Estimated by a model fitted to DFT

{"compound": "bixbyite In2O3", "space_group": "Ia-3", "system": "N_i migration, q=-1", "method": "ML-HSE06 hybrid DFT", "migration barrier [eV]": 1.88}
{"compound": "monoclinic ZrO2", "space_group": "P2_1/c", "system": "Cu_i migration, q=0", "method": "ML-predicted r2SCAN meta-GGA", "migration barrier [eV]": 1.79}
{"compound": "ordered ferroelectric HfZrO4", "space_group": "Pc", "system": "Cr_i migration, q=0", "method": "ML-r2SCAN meta-GGA", "migration barrier [eV]": 1.94}
{"compound": "wurtzite BeO", "space_group": "P6_3mc", "system": "vacancy-assisted diffusion of substitutional Ge on Be sites, q=0", "method": "ML-estimated HSE06 hybrid DFT", "migration barrier [eV]": 2.69}
{"compound": "rock-salt ZrN", "space_group": "Fm-3m", "system": "B_i migration", "method": "estimated r2SCAN meta-GGA", "migration barrier [eV]": 1.58}
{"compound": "ordered zinc-blende SiGe", "space_group": "F-43m", "system": "Zn_i migration, q=+1", "method": "ML-estimated r2SCAN meta-GGA", "migration barrier [eV]": 0.46}
{"compound": "ordered crystalline InGaZnO4", "space_group": "P2/m", "system": "Ar_i migration, q=0", "method": "estimated r2SCAN meta-GGA", "migration barrier [eV]": 1.02}
{"compound": "rock-salt TaC", "space_group": "Fm-3m", "system": "vacancy-assisted diffusion of substitutional Mg on C sites", "method": "ML-estimated r2SCAN meta-GGA", "migration barrier [eV]": 3.99}
{"compound": "corundum Al2O3", "space_group": "R-3c", "system": "P_i migration, q=+1", "method": "ML-r2SCAN meta-GGA", "migration barrier [eV]": 1.94}
{"compound": "ZnSe", "space_group": "F-43m", "system": "Hf migration by the interstitial mechanism, zinc-blende, charge +2", "method": "surrogate r2SCAN meta-GGA", "migration barrier [eV]": 1.26}
{"compound": "rhombohedral LaAlO3", "space_group": "R-3c", "system": "Cr_i migration, q=0", "method": "ML-estimated r2SCAN meta-GGA", "migration barrier [eV]": 1.27}
{"compound": "rhombohedral LiTaO3", "space_group": "R3c", "system": "S_i migration, q=-2", "method": "ML-r2SCAN meta-GGA", "migration barrier [eV]": 1.11}